Output of a DFT surrogate for known or invented materials:

Y6PdTe5 in P6_3/mmc, no. 194
functional: ML-r²SCAN+rVV10
crystallographic density Dx: 6.2 g/cc

C8H12O4S in P2_1, no. 4
functional: ML-r²SCAN+SOC
r2SCAN gap with SOC: 4.5 eV

ordered YSr1.5Ca1.5 in Pmmm, no. 47
functional: ML-r2SCAN
unscreened Drude plasma energy: 2.3 eV

Lu2Mo2C3 in C2/m
functional: ML-r2SCAN
cohesive energy: 6.6 eV per atom

Zr2PtZn16 in R3m
functional: ML-r2SCAN
ρλ figure of merit along the worst transport axis: 23 ×10⁻¹⁶ Ω m²

ScPdSi2 in Cmcm, no. 63
functional: ML-r2SCAN
elastic constant C33: 214 GPa

ZrAl2Ge in I-4m2, no. 119
functional: ML-r2SCAN
B/G ratio: 1.4

Mg2ZnAl3 in P63/mmc
functional: ML-r2SCAN
interband ε2 at 2 eV: 30

Cs3Ag4BAs4O17 in C2/c, no. 15, at 300 kelvin
functional: ML-r2SCAN
thermal-conductivity-weighted median phonon group velocity: 1.5 km s⁻¹

VAgSi2 in P2_1/m, no. 11, neutral vanadium-site vacancy (v_{V})
functional: ML-r2SCAN
net magnetic moment of the vacancy supercell relative to the pristine supercell: 0.01 Bohr magnetons

Ca3ThZr2O9 in P-3m1, no. 164, at 300 kelvin
functional: ML-r2SCAN
anharmonic phonon line width in % of frequency (heat-capacity-weighted average): 5.6

C19H17NO3 in P-1, no. 2
functional: ML-r²SCAN+rVV10 shifted to the HSE06 gap
photon energy hν at the 10 per micron onset of direct absorption: 3.6 eV